Estimates for ideal, clean interfaces

Fm-3m RaF2(111) on F-43m GaAs(110)
functional: ML-estimated r2SCAN+rVV10
work of separation per unit area: 0.85 J/m2

ThN(100) (Fm-3m) on a KBr(100) (Fm-3m) substrate
functional: ML-estimated r2SCAN+rVV10
remark: this method failed a lab check: work of separation
work of separation per unit area: 0.33 J/m2

CuPd(110)/ZrC(001) (rock salt structure)
functional: ML-estimated r2SCAN+rVV10
remark: this method has passed no lab check, and failed one on pairs that react
interface separation energy: 2.81 J/m2

NbN(10-12) (P-6m2) on a NaBr(100) (Fm-3m) substrate
functional: ML-estimated r2SCAN+rVV10
remark: this method failed a lab check: work of separation
work of separation per unit area: 0.98 J/m2

Fdd2 Sr3As4(010) on Fdd2 Sr3P4(010)
functional: ML-estimated r2SCAN+rVV10
work of separation per unit area: 1.22 J/m2

PtSi(011) (Pnma) on a SiTe2(10-10) (P-3m1) substrate
functional: ML-estimated r2SCAN+rVV10
work of separation per unit area: 1.16 J/m2

Pb(001)/HfGeO4(112) (scheelite structure)
functional: ML-estimated r2SCAN+rVV10
remark: this method failed a lab check: a work of adhesion's change between two substrates
interface separation energy: 0.93 J/m2

Ti2GaC(0001) (P63/mmc) on a W(100) (Im-3m) substrate
functional: ML-estimated r2SCAN+rVV10
work of separation per unit area: 4.73 J/m2

YSi2(10-11) (P6/mmm) on a Hf5Si3(10-10) (P63/mcm) substrate
functional: ML-estimated r2SCAN+rVV10
work of separation per unit area: 3.05 J/m2

PtF4(110) (Fdd2) on an Ag2ZnSiO4(010) (Pc) substrate
functional: ML-estimated r2SCAN+rVV10
work of separation per unit area: 1.49 J/m2

P4/mbm Nb3Si2(100) on Fm-3m Th(110)
functional: ML-estimated r2SCAN+rVV10
work of separation per unit area: 3.18 J/m2

Pd(001)/C(110) (diamond structure)
functional: ML-estimated r2SCAN+rVV10
remark: this method failed its lab check
interface separation energy: 4 J/m2

Ta2GaC(0001) (P63/mmc) on a CaMg2N2(0001) (P-3m1) substrate
functional: ML-estimated r2SCAN+rVV10
remark: this method failed a lab check: work of separation
work of separation per unit area: 1.37 J/m2

In2Ge2O7(110) (C2/m) on an Ag2O(110) (Pn-3m) substrate
functional: ML-estimated r2SCAN+rVV10
work of separation per unit area: 1.05 J/m2

Au(111)/BaWO4(101) (scheelite structure)
functional: ML-estimated r2SCAN+rVV10
remark: this method failed a lab check: a work of adhesion's change between two substrates
interface separation energy: 0.45 J/m2

ThIr5(0001) (P6/mmm) on an Ac2O3(0001) (P-3m1) substrate
functional: ML-estimated r2SCAN+rVV10
remark: this method failed a lab check: work of separation
work of separation per unit area: 2.07 J/m2